Machine-learning estimates for materials that may not exist:

| Crystal | Space group | Functional | Remark | Result |
|---|---|---|---|---|
| trigonal C3Hf2Nb | #164 | ML-r²SCAN | - | ρ(300 K) 25.8 uOhm cm |
| stack of two Sb2Se3 monolayers | - | ML-r2SCAN+rVV10 | this method failed a lab check | work of separation W_sep 0.302 J m-2 |
| tetragonal Al7In2MoSc4Zr2 | #139 | ML-r²SCAN | - | predicted E_g 0.00 eV |
| MgTe(11-20)/trigonal La2O3(0001) stack, coincidence cell 2 | - | ML-r2SCAN+rVV10 | this method failed a lab check | W_sep 0.77 J m-2 |
| orthorhombic NiRhSi2 (010) | #26 | ML-r²SCAN | - | E_ads of NH3 (r2SCAN) -1.07 eV |
| TaN(10-10) (P-6m2)/YBO3(100) stack | - | ML-r2SCAN+rVV10 | this method failed a lab check | W_sep 1.05 J m-2 |
| GaAs(100) covered by Ti3Ga | - | ML-r2SCAN with HSE06 band edges | this method failed a lab check | Φ_Bn 0.53 eV |
| orthorhombic MgMnO4Sn | #74 | ML-r2SCAN+U and HSE06 | - | ε_inf 3.50 |